Estimated by a model fitted to DFT

{"formula": "silicon", "case": "Sb interstitial, q = +3", "xc": "ML-estimated r2SCAN", "long-range migration barrier [eV]": 1.5}
{"formula": "Sc2O3", "sg": "Ia-3", "case": "Fe_Sc bound to a nearest-neighbour Sc vacancy, q = -4, bixbyite", "xc": "ML-r2SCAN", "migration barrier [eV]": 2.28}
{"formula": "SnO", "case": "mobile interstitial Br in charge state +1, tetragonal", "xc": "estimated r2SCAN", "migration energy [eV]": 0.75}
{"formula": "θ-Al2O3", "case": "interstitial P atom in the +1 charge state", "xc": "surrogate r2SCAN", "rate-limiting migration barrier [eV]": 0.57}
{"formula": "bulk hexagonal BN", "case": "mobile interstitial Cr, q = +2", "xc": "ML-predicted r2SCAN", "rate-limiting migration barrier [eV]": 0.46}
{"formula": "fluorite-type CoSi2", "case": "vacancy-assisted W on Si sites (with V_Si)", "xc": "ML-r2SCAN", "hopping barrier for long-range diffusion [eV]": 2.35}
{"formula": "3C-SiC", "case": "Mg(C) diffusing via V(C) in charge state -4", "xc": "estimated r2SCAN", "migration barrier [eV]": 4.76}
{"formula": "ZnS", "sg": "F-43m", "case": "migration of interstitial As, zinc-blende, charge -1", "xc": "ML-r2SCAN", "migration enthalpy [eV]": 0.83}